monoclinic Cu<sub>2</sub>Se<sub>3</sub>Si [Cc, no. 9], H at an interstitial site, in the growth regime where the defect forms most readily by ML-r2SCAN with HSE06 band edges (remark: further charges may be stable) → formation energy (E<sub>F</sub> = E<sub>g</sub>/2) 1.41 eV
SrMoO4 [P2/c], O vacancy, in the growth that favours it most by ML-r2SCAN with HSE06 band edges (remark: further charges may be stable) → formation energy (E<sub>F</sub> = E<sub>g</sub>/2) -0.26 eV
rhombohedral In<sub>7</sub>Te<sub>10</sub> [R32, no. 155], N at the Te position by an ML model of the study of a defect (r2SCAN+rVV10, against HSE06's band edges) (remark: further charges may be stable) → defect formation energy for a midgap Fermi level, minimized over the allowed atomic chemical potentials 2.59 eV
tetragonal O<sub>5</sub>SiSr<sub>3</sub> [P4/ncc, no. 130], Al at the Si position, in the growth regime where the defect forms most readily by ML-r2SCAN with HSE06 band edges (remark: further charges may be stable) → formation energy (E<sub>F</sub> = E<sub>g</sub>/2) -1.06 eV